Estimates for ideal, clean interfaces

surrogate r2SCAN+rVV10 predicts that Pmmn RuB2(001) on Cmc21 Mg2PN3(100) (remark: this method failed a lab check: work of separation) has a separation work of 1.8 J/m^2.
surrogate r2SCAN+rVV10 gives a film of fcc Au(100) on cubic YZn(100) a separation work of 3.4 J/m^2.
surrogate r2SCAN+rVV10 gives a film of fcc Ac(111) on rhombohedral Bi(01-12) a separation work of 1.8 J/m^2.
surrogate r2SCAN+rVV10 predicts that a film of orthorhombic TiSi(001) on MoSi2-type TaNi2(112) has a separation work of 4.2 J/m^2.
surrogate r2SCAN+rVV10 predicts that Pm-3m CoAl(110) on Fm-3m ScS(100) has a separation work of 1.8 J/m^2.
surrogate r2SCAN+rVV10 predicts that a film of foordite SnNb2O6(100) on cubic CoAl2O4(111) has a separation work of 0.8 J/m^2.
surrogate r2SCAN+rVV10 gives Pd(001) on Sn-ended Zr2SnC(0001) (211 MAX structure) (remark: this method has passed no lab check, and failed one on pairs that react) an ideal work of separation (W_sep) of 4 J/m^2.
surrogate r2SCAN+rVV10 predicts that orthorhombic perovskite-structured LaGaO3(100) with a Ti(0001) overlayer (remark: this method failed a lab check: a work of adhesion's change between two substrates) has an ideal work of separation (W_sep) of 3.7 J/m^2.
surrogate r2SCAN+rVV10 predicts that a film of trigonal ZrTe2(0001) on cubic InP(111)B (remark: this method failed a lab check: work of separation) has a separation work of 0.4 J/m^2.
surrogate r2SCAN+rVV10 predicts that a film of hexagonal NbN(10-10) on L12 VIr3(100) has a separation work of 3.6 J/m^2.
surrogate r2SCAN+rVV10 gives a film of CsCl-type TbZn(100) on tetragonal TaO2(100) a separation work of 2.7 J/m^2.
surrogate r2SCAN+rVV10 predicts that R-3m Ca2PI(0001) on F-43m InP(111)A has a separation work of 0.5 J/m^2.
surrogate r2SCAN+rVV10 predicts that a film of hexagonal Pt2Si3(10-10) on cubic NdSe(100) has a separation work of 1.7 J/m^2.
surrogate r2SCAN+rVV10 predicts that R-3m BaNiF6(11-20) on P63/mmc WSe2(0001) has a separation work of 0.4 J/m^2.
surrogate r2SCAN+rVV10 predicts that a film of rhombohedral LaCuO3(01-12) on cubic FeNi3(100) has a separation work of 4.5 J/m^2.
surrogate r2SCAN+rVV10 predicts that a film of rhombohedral Ni3S2(21-31) on CsCl-type YbIn(111) has a separation work of 1.9 J/m^2.
surrogate r2SCAN+rVV10 gives a film of cubic HfN(100) on orthorhombic IrSi(101) a separation work of 2.7 J/m^2.
surrogate r2SCAN+rVV10 gives a film of body-centered tetragonal In(110) on cubic LiCl(100) (remark: this method failed a lab check: work of separation) a separation work of 0.3 J/m^2.
surrogate r2SCAN+rVV10 gives a film of hexagonal SrAg5(0001) on Ruddlesden-Popper Ca3Ti2O7(110) (remark: this method failed a lab check: work of separation) a separation work of 1.1 J/m^2.
surrogate r2SCAN+rVV10 gives a film of TiSi2(010) [Cmcm] on monoclinic NdS2(010) (remark: this method failed a lab check: work of separation) a separation work of 1.9 J/m^2.
surrogate r2SCAN+rVV10 gives P3121 GeO2(10-11) on I41/a HfGeO4(001) a separation work of 1.8 J/m^2.
surrogate r2SCAN+rVV10 predicts that a film of fcc Co(111) on rhombohedral CaPtF6(01-12) (remark: this method failed a lab check: work of separation) has a separation work of 0.9 J/m^2.
surrogate r2SCAN+rVV10 gives Fm-3m PtIn2(111) on F-43m ZnTe(111)A (remark: this method failed a lab check: work of separation) a separation work of 0.8 J/m^2.
surrogate r2SCAN+rVV10 predicts that a film of anti-ThCr2Si2-type Gd2BiO2(001) on cubic ZrN(100) has a separation work of 1.8 J/m^2.
surrogate r2SCAN+rVV10 gives a film of kagome CoSn(20-21) on fluorite-type NiSi2(110) a separation work of 2.3 J/m^2.
surrogate r2SCAN+rVV10 gives Pnnm FeAs2(010) on Fm-3m PbS(100) a separation work of 0.4 J/m^2.
surrogate r2SCAN+rVV10 gives a film of L12 ThRh3(111) on antiperovskite Ti3AlN(100) a separation work of 3.7 J/m^2.
surrogate r2SCAN+rVV10 gives zircon-structured YVO4(110) with a CuZn(110) overlayer (remark: this method failed a lab check: a work of adhesion's change between two substrates) an ideal work of separation (W_sep) of 0.6 J/m^2.
surrogate r2SCAN+rVV10 gives a film of orthorhombic RuSb2(110) on tetragonal AlGaAs2(100) [zincblende (110)] a separation work of 0.9 J/m^2.
surrogate r2SCAN+rVV10 gives a film of cubic ZrIr3(100) on trigonal La2O2S(01-11) (remark: this method failed a lab check: work of separation) a separation work of 1.8 J/m^2.
surrogate r2SCAN+rVV10 predicts that a film of cubic YB6(111) on NiAs-type RhTe(10-10) has a separation work of 0.6 J/m^2.
surrogate r2SCAN+rVV10 gives Pm-3m LuMg(100) on P-6m2 WC(10-10) a separation work of 4.2 J/m^2.